# Predictions of a model fitted to DFT (not calculations)

Q: What does ML-r2SCAN+rVV10 give for (Y₀.₅₁La₀.₄₂B₀.₀₇)₂O₃ glass (remark: a learned potential made the glass)?
A: The ΔE_form is -3.69 eV per atom.

Task: estimate the ML-r2SCAN+rVV10 result for (Si₀.₅₁Ti₀.₄₉)O₂ glass (remark: a learned potential made the glass).
Answer: ΔE_form -3.09 eV per atom